Surrogate-model predictions

formula & method & remark & work of separation per unit area [J/m2] \\
\hline
Fm-3m Co2FeAl(110) on I41md TaP(001) & ML-predicted r2SCAN+rVV10 & - & 4.71 \\
W(110) [Im$\bar{3}$m]/La$_{2}$Pd$_{2}$O$_{5}$(100) [P4$_{2}$/m] & ML-predicted r2SCAN+rVV10 & this method failed a lab check: work of separation & 1.61 \\